Q: What does ML-r2SCAN meta-GGA give for triclinic Co4Sc3Ru2V3O16 (space group #1)?
A: The maximum atomic magnetic moment μ_max is 2.45 μB.

Q: What does ML-r2SCAN meta-GGA give for tetragonal Ir2TiGa (space group #123)?
A: The average sound speed v_avg is 2.95 km s⁻¹.

Task: estimate the ML-r2SCAN+rVV10 result for C2H3Cl3 (space group P21/c).
Answer: splitting of the top two valence bands 0.000 eV

Task: estimate the ML-r2SCAN meta-GGA result for trigonal NaLi7V8Cs18F2 (space group #156).
Answer: mass per unit volume 2.97 g cm⁻³

Q: What does ML-r2SCAN+rVV10 give for RbK2Sn2I7 (space group Imm2)?
A: The energy difference between the first and second conduction bands is 0.00 eV.

Task: estimate the ML-r2SCAN+rVV10 shifted to the HSE06 gap result for tetragonal RaPbF4 (space group #129).
Answer: n(0) 1.70

Task: estimate the ML-HSE06 + SOC result for the GaAs/Al0.625Ga0.375As0.1875P0.8125 heterojunction on AlAs0.5Sb0.5(001).
Answer: predicted band gap of GaAs 0.57 eV

Task: estimate the ML-r2SCAN meta-GGA result for Sc7Nb8InO32 (space group Pc).
Answer: electron effective mass for density of states calculations 4.6 m₀

Q: What does ML-r2SCAN meta-GGA give for trigonal BaCaPt2As2 (space group #164)?
A: The ε2^inter(2 eV) is 7.1.

Task: estimate the ML-r2SCAN + SOC result for Sb4PIr (space group Fdd2).
Answer: conduction-electron spin splitting 20.1 meV

Task: estimate the ML-r2SCAN meta-GGA result for tetragonal ordered Mg0.8Zn0.2Ga (space group #123).
Answer: E_coh per atom 2.32 eV per atom

Task: estimate the ML-r2SCAN meta-GGA result for hexagonal Cu5Bi (space group #176).
Answer: real relative permittivity (n² − k²) at 633 nm -12.1

Task: estimate the ML-r2SCAN meta-GGA result for Ni7Ga4Al (space group P-3m1).
Answer: ε2^inter(0.5 eV) 21.1

Task: estimate the ML-r2SCAN meta-GGA result for Sr12Ca8Pt25Au10 (space group R3m).
Answer: predicted Eg (with SOC) 0.00 eV

Q: What does ML-r2SCAN meta-GGA give for SrCoMg14O16 (space group Pmmm) (at 300 K)?
A: The frequency ω at which the normalized cumulative κL reaches 90% is 375 cm-1.

Q: What does ML-r2SCAN+rVV10 with HSE06 band edges give for rhombohedral Ga2O3(01-12) covered by D019 Ti3Al(10-10), coincidence cell 2 (remark: this method failed a lab check)?
A: The Schottky barrier height for holes is 4.18 eV.

Q: What does ML-r2SCAN+U shifted to the HSE06 gap give for orthorhombic TlBaGaO3 (space group #63)?
A: The direct-transition absorption onset at α = 10 × 10⁴ cm⁻¹ is 4.16 eV.

Task: estimate the ML-r2SCAN+U result for triclinic Hf10VO11F13 (space group #1).
Answer: valence-band separation Ev1 − Ev2 within the VBM spin channel 0.136 eV

Task: estimate the ML-r2SCAN with HSE06 band edges result for La on Sr's site in BaSrZn2O2Se2 (space group P3m1) (in the growth that favours it most) (remark: further charges may be stable).
Answer: formation energy at the VBM for charge state +1 -2.17 eV

Q: What does ML-r2SCAN+rVV10 shifted to the HSE06 gap give for monoclinic Ge10H8Dy2P4O14S (space group #15)?
A: The Abbe number Vd is 20.7.

Q: What does ML-r2SCAN meta-GGA give for monoclinic NaSnBrF2 (10-1) (space group #11)?
A: The energy of occupied surface states above the valence band maximum is 0.163 eV.

Task: estimate the ML-r2SCAN meta-GGA result for CuGaF4 (space group P-42c).
Answer: ΘD from the first moment of the phonon DOS 493 K

Task: estimate the ML-r2SCAN meta-GGA result for tetragonal CaPaSb2 (space group #123).
Answer: N(EF) 0.554 per eV per atom

Task: estimate the ML-r2SCAN meta-GGA result for orthorhombic Ba3Mg2Pt3In (space group #38).
Answer: K/G 2.39